{"compound": "CuSb2Sc6Se8Zn2", "space_group": "R3m, #160", "method": "ML-r²SCAN", "hyperbolic spectral bandwidth Δ(ħω) [eV]": 0.129}